Values estimated by a neural network (not first-principles results)

Sr26Ga7Te67 glass (at.%) / ML-r2SCAN with HSE06's shift (remark: a learned potential made the glass; this method failed a lab check) / predicted Tauc band gap 1.2 eV
amorphous C67B33 oxide / ML-r2SCAN with HSE06's shift (remark: a learned potential made the glass; this method failed a lab check) / predicted Tauc band gap 6.8 eV
Ge26Sb2Te9Se63 glass (at.%) / ML-r2SCAN with HSE06's shift (remark: a learned potential made the glass; this method failed a lab check) / predicted Tauc band gap 1.5 eV
amorphous Si57Ge35B8 oxide / ML-r2SCAN with HSE06's shift (remark: a learned potential made the glass; this method failed a lab check) / predicted Tauc band gap 5.9 eV
(TiO2)0.857(Al2O3)0.08(Lu2O3)0.063 glass / ML-r2SCAN with HSE06's shift (remark: a learned potential made the glass; this method failed a lab check) / predicted Tauc band gap 4.1 eV
amorphous Co61Hf39 oxide / ML-r2SCAN with HSE06's shift (remark: a learned potential made the glass; this method failed a lab check) / predicted Tauc band gap 4.0 eV
(HfO2)0.639(Al2O3)0.197(Lu2O3)0.163 glass / ML-r2SCAN with HSE06's shift (remark: a learned potential made the glass; this method failed a lab check) / predicted Tauc band gap 5.6 eV
(Ga2O3)0.754(GeO2)0.246 glass / ML-r2SCAN with HSE06's shift (remark: a learned potential made the glass; this method failed a lab check) / predicted Tauc band gap 3.4 eV
Ge16Sb32Se52 glass (at.%) / ML-r2SCAN with HSE06's shift (remark: a learned potential made the glass; this method failed a lab check) / predicted Tauc band gap 1.0 eV
Nb70Ge20Se10 glass / ML-r2SCAN with HSE06's shift (remark: a learned potential made the glass; this method failed a lab check) / predicted Tauc band gap 2.8 eV
Si8Te35Se57 glass (at.%) / ML-r2SCAN with HSE06's shift (remark: a learned potential made the glass; this method failed a lab check) / predicted Tauc band gap 0.9 eV
Ga9Ag4Se87 glass (at.%) / ML-r2SCAN with HSE06's shift (remark: a learned potential made the glass; this method failed a lab check) / predicted Tauc band gap 1.1 eV
(SiO2)0.777(HfO2)0.187(B2O3)0.036 glass / ML-r2SCAN with HSE06's shift (remark: a learned potential made the glass; this method failed a lab check) / predicted Tauc band gap 6.5 eV
Si0.54Mg0.46O0.85N0.46 glass / ML-r2SCAN with HSE06's shift (remark: a learned potential made the glass; this method failed a lab check) / predicted Tauc band gap 5.0 eV
(TiO2)0.585(Al2O3)0.22(HfO2)0.195 glass / ML-r2SCAN with HSE06's shift (remark: a learned potential made the glass; this method failed a lab check) / predicted Tauc band gap 4.2 eV
amorphous Ta57Si43 oxide / ML-r2SCAN with HSE06's shift (remark: a learned potential made the glass; this method failed a lab check) / predicted Tauc band gap 5.0 eV
(Al2O3)0.97(K2O)0.03 glass / ML-r2SCAN with HSE06's shift (remark: a learned potential made the glass; this method failed a lab check) / predicted Tauc band gap 5.5 eV
amorphous Ti68Fe27Si5 oxide / ML-r2SCAN with HSE06's shift (remark: a learned potential made the glass; this method failed a lab check) / predicted Tauc band gap 4.0 eV
(ZnO)0.59(Ga2O3)0.282(ZrO2)0.128 glass / ML-r2SCAN with HSE06's shift (remark: a learned potential made the glass; this method failed a lab check) / predicted Tauc band gap 3.3 eV
amorphous Bi75Y20Ni5 oxide / ML-r2SCAN with HSE06's shift (remark: a learned potential made the glass; this method failed a lab check) / predicted Tauc band gap 3.0 eV
amorphous Al72Zr15Ti13 oxide / ML-r2SCAN with HSE06's shift (remark: a learned potential made the glass; this method failed a lab check) / predicted Tauc band gap 4.4 eV
Si19As27Se27S27 glass (at.%) / ML-r2SCAN with HSE06's shift (remark: a learned potential made the glass; this method failed a lab check) / predicted Tauc band gap 2.0 eV
(Al2O3)0.714(CaO)0.214(In2O3)0.071 glass / ML-r2SCAN with HSE06's shift (remark: a learned potential made the glass; this method failed a lab check) / predicted Tauc band gap 4.6 eV
amorphous Sb22Ga20Te58 / ML-r2SCAN with HSE06's shift (remark: a learned potential made the glass; this method failed a lab check) / predicted Tauc band gap 0.8 eV
Si0.61Al0.39O1.38N0.28 glass / ML-r2SCAN with HSE06's shift (remark: a learned potential made the glass; this method failed a lab check) / predicted Tauc band gap 5.8 eV
(HfO2)0.644(Al2O3)0.149(TiO2)0.207 glass / ML-r2SCAN with HSE06's shift (remark: a learned potential made the glass; this method failed a lab check) / predicted Tauc band gap 4.3 eV
Ge31As13Se56 glass (at.%) / ML-r2SCAN with HSE06's shift (remark: a learned potential made the glass; this method failed a lab check) / predicted Tauc band gap 1.4 eV
Si21Sb52Se27 glass (at.%) / ML-r2SCAN with HSE06's shift (remark: a learned potential made the glass; this method failed a lab check) / predicted Tauc band gap 0.5 eV
(HfO2)0.624(Al2O3)0.197(La2O3)0.076(TiO2)0.102 glass / ML-r2SCAN with HSE06's shift (remark: a learned potential made the glass; this method failed a lab check) / predicted Tauc band gap 4.5 eV
(ZnO)0.497(B2O3)0.13(SnO2)0.249(SiO2)0.124 glass / ML-r2SCAN with HSE06's shift (remark: a learned potential made the glass; this method failed a lab check) / predicted Tauc band gap 3.3 eV
(TeO2)0.936(Bi2O3)0.064 glass / ML-r2SCAN with HSE06's shift (remark: a learned potential made the glass; this method failed a lab check) / predicted Tauc band gap 3.6 eV
(B2O3)0.248(In2O3)0.212(ZrO2)0.307(ZnO)0.234 glass / ML-r2SCAN with HSE06's shift (remark: a learned potential made the glass; this method failed a lab check) / predicted Tauc band gap 4.1 eV